Note: every value here is a machine-learned estimate of the named method's result; none was calculated or measured. Some random noise has been added.

Entry for substitutional Mg on the Si site at the interface of Si(111) with an overlayer of PtSn (remark: an idealized interface): surrogate r2SCAN interface segregation energy = -3.4 eV.
Result for the B-on-Si substitution at the interface of Ni3Ge (Cu3Au type) on Si(111) (remark: an idealized interface), surrogate r2SCAN level, best-site segregation energy: -0.5 eV.
Based on surrogate HSE06, the defect binding energy (pair and separate parts all uncharged, positive means bound) for the 1NN complex of Li substituting for Ga with interstitial Na in GaAs is estimated at about 1.93 eV.
With exchange and correlation described by surrogate r2SCAN, the interfacial work of separation (both surfaces relaxed, impurity retained by the one that binds it more strongly) for TiN(001) on MgTiO3(10-14) (ilmenite structure) with H impurities at 1.1e15 cm⁻² trapped beneath the film (remark: not checked against measurements) is about 0.4 J/m2.
For reference, the surrogate HSE06 pair dissociation energy (energy needed to split the neutral pair into isolated neutral defects) for an interstitial Co atom paired with Na at a site normally held by Si at nearest-neighbour distance in Si is 2.72 eV.
Property: segregation energy (best interface site versus semiconductor bulk, negative values favour pile-up); system: an extra Zr atom between lattice sites at the boundary between Ge(001) and a film of amorphous TiO2 (remark: an idealized interface; a learned potential made the glass); surrogate r2SCAN value: about -6.59 eV.
We report the surrogate HSE06 binding energy (cost of moving the two defects far apart, all species neutral) for a single vanadium atom replacing Si and one Pt atom in an interstitial position in adjacent positions in the β-Si3N4 lattice as 1.9 eV.
The predicted dopant segregation energy for an extra Sc atom between lattice sites at the interface of Ni3Ge (Cu3Au type) on Si(111) (remark: an idealized interface), using surrogate r2SCAN, is about -2.2 eV.
According to surrogate r2SCAN, the segregation energy (best interface site versus semiconductor bulk, negative values favour pile-up) for Au at an interstitial site where Mo (bcc) meets Ge(110) (remark: an idealized interface) equals -2.7 eV.
At the surrogate HSE06 level, the vacancy-dopant cluster binding energy (amount by which the neutral cluster lies below all its isolated neutral parts) for a vacancy decorated with two S and one Be on adjacent substitutional sites in Si (Fd-3m) is about 7.3 eV.
If you need the neutral-interstitial binding energy for the defect in germanium made by adding one Zn atom in an interstitial position to a complex of one vacancy and three N on adjoining lattice sites, surrogate HSE06 gives 3.02 eV.
Density functional theory with surrogate HSE06 puts the incremental binding energy (separate cluster and interstitial minus the combined complex, all neutral) for a single Cr interstitial added to a vacancy with two Mg on neighbouring lattice sites in Ge (Fd-3m) at 1.8 eV.
